Approximate values from a learned model for materials that may not exist (not first-principles results).

ML-r2SCAN run on Zr2Ga/CdS(000-1) Schottky contact finished: γ_int = -1.17 J/m²
ML-r2SCAN run on Zr3Ti2In (space group Cmmm) finished: elastic shear modulus = 40.2 GPa
ML-r2SCAN run on KBaSnNbO6(100) slab (space group P-1) finished: ionization potential = 5.13 eV
ML-PBEsol+U run on Ra5IrWO10 (space group P63mc) (remark: without LO-TO splitting) finished: highest-frequency Γ mode without LO–TO splitting = 767 cm-1
ML-r2SCAN on a learned potential's paths run on Na2InIrS4 (space group P2/c), sulfur vacancy (V_S) diffusion, ion charge: -2, path: the easiest finished: migration barrier = 1.39 eV
ML-r2SCAN+rVV10 run on 1L WSe2/ZrSiS finished: work per unit area to rigidly separate the interface = 0.31 J/m²
ML-r2SCAN run on PbSc3Ti4NbO16 (space group P-1) finished: elastic shear modulus = 65 GPa
ML-DD-RSH-CAM run on Dy4Mg13Cd2Se7S14 (space group Cmm2), dysprosium-site zirconium (remark: further charges may be stable; 4f levels left out) finished: (+1/0) thermodynamic transition level above the valence band edge = 2.54 eV
ML-r2SCAN+rVV10 run on CdPb2Bi2(105) slab (space group I4/mmm) finished: surface energy γ = 0.41 J/m²
ML-r2SCAN run on CsNpSiO5 (space group R-3m) finished: electron band mass = 5.5 m₀
ML-r2SCAN with hybrid band edges run on Sm0.9Si0.1O1.55/4H-SiC gate stack (remark: a learned potential made the glass; this method failed a lab check; 4f levels left out) finished: conduction band step from 4H-SiC to Sm0.9Si0.1O1.55 = 0.15 eV
an ML model of the study of a defect (r2SCAN, against HSE06's band edges) run on ordered In0.75Al0.25P (space group P-43m), aluminum-site titanium (remark: further charges may be stable) finished: defect formation energy E_f (E_F at midgap, most favorable chemical potentials) = 1.49 eV
ML-r2SCAN run on Er2CdTe4(100) slab (space group Fd-3m) finished: surface energy γ = 0.45 J/m²
ML-HSE06 run on SnVSe3 (space group R-3) finished: estimated energy band gap = 0.34 eV
ML-r2SCAN+rVV10 run on two-layer MgIn2Se4 slab (remark: this method failed a lab check) finished: separation work = 0.256 J/m²
ML-r2SCAN run on Ti13Nb4C3S19 (space group C2/m) finished: estimated energy band gap = 0.00 eV
an ML model of the study of adsorption in HSE06+D4 (starting from r2SCAN's structures) run on VGa12InZn2(001) slab (space group I4/mmm) finished: S adsorption energy (HSE06+D4) = -0.84 eV
ML-r2SCAN+rVV10 run on PtSn2(110) deposited on KH(110), fit 3 (remark: this method failed a lab check) finished: interface separation energy = 0.74 J/m²
ML-HSE06 run on ordered MgSe0.5S0.5(11-20) slab (space group P3m1), from the bulk band edges finished: ionization potential = 6.82 eV
ML-r2SCAN run on zirconium (space group P6/mmm), dilute Al solute finished: enthalpy of solution from the pure element = -0.75 eV
ML-r2SCAN run on K2SnB3C4 (space group C2) (remark: without LO-TO splitting) finished: highest-frequency Γ mode without LO–TO splitting = 1377 cm-1
ML-r2SCAN run on KCoSi (space group P4/nmm) finished: elastic shear modulus = 14.6 GPa
ML-r2SCAN run on S3Po2Te2 (space group R-3m) finished: intrinsic resistivity at 300 K = 72 μΩ·cm
ML-r2SCAN run on InNi2(211) slab (space group Fd-3m) finished: E_vac − E_F = 4.42 eV